Estimated by a model fitted to DFT

We ran surrogate HSE06 on As on O's site next to Y on Hf's site in monoclinic HfO2 in P21/c and found that its E_bind for (As_O-Y_Hf)[0] formed from As_O[+] + Y_Hf[-] (positive = bound) is 0.47 eV.
We ran ML-predicted HSE06 on a tin atom occupying an aluminum lattice site complexed with the vanadium interstitial in aluminum nitride (AlN) and found that its E_bind for (Sn_Al-vanadium_i)[4+] formed from Sn_Al[+] + vanadium_i[3+] (positive = bound) is -1.57 eV.
We ran ML-estimated HSE06 on the fluorine–zinc complex (F_O–Zn_Si) in alpha-quartz SiO2 in P3_221 and found that its E_bind for (F_O-Zn_Si)[3-] formed from F_O[-] + Zn_Si[2-] (positive = bound) is -0.93 eV.
We ran estimated HSE06 on the manganese–manganese complex (Mn_i–Mn_i) in Si and found that its E_bind for (Mn_i-Mn_i)[+] formed from Mn_i[0] + Mn_i[+] (positive = bound) is 1.04 eV.
We ran ML-predicted HSE06 on the arsenic–cadmium complex (As_O–Cd_Ga) in monoclinic Ga2O3 and found that its E_bind for (As_O-Cd_Ga)[2-] formed from As_O[-] + Cd_Ga[-] (positive = bound) is -0.48 eV.
We ran ML-predicted HSE06 on the beryllium–nickel complex (Be_Si–Ni_i) in 4H-SiC and found that its E_bind for Fermi energy at the conduction band edge (positive = bound) is 0.82 eV.
We ran estimated HSE06 on interstitial H next to interstitial Mn in HfSiO4 in I41/amd and found that its E_bind for (H_i-Mn_i)[2-] formed from H_i[-] + Mn_i[-] (positive = bound) is 0.1 eV.
We ran surrogate HSE06 on Be on Hf's site next to a vacancy of Zr in HfZrO4 in Pc (an ordered alloy) and found that its E_bind for Fermi energy at the conduction band edge (positive = bound) is -0.6 eV.
When the lutetium–oxygen complex (Lu_In–O_P) in indium phosphide (InP) is calculated with ML-predicted HSE06, the E_bind for Fermi energy at the valence band edge (positive = bound) is 0.52 eV.
When the antimony–lithium complex (Sb_Ge–Li_i) in Ge is calculated with ML-predicted HSE06, the E_bind for (Sb_Ge-Li_i)[0] formed from Sb_Ge[+] + Li_i[+] + 2 e⁻ (positive = bound) is -0.08 eV.
We ran surrogate HSE06 on the silver–strontium complex (Ag_La–Sr_La) in rhombohedral LaAlO3 in R-3c and found that its E_bind for (Ag_La-Sr_La)[2-] formed from Ag_La[-] + Sr_La[-] (positive = bound) is 0.01 eV.
We ran estimated HSE06 on the aluminum–phosphorus complex (Al_Si–P_O) in sinoite (Si2N2O) and found that its E_bind for neutral pair from neutral constituents (positive = bound) is 1.27 eV.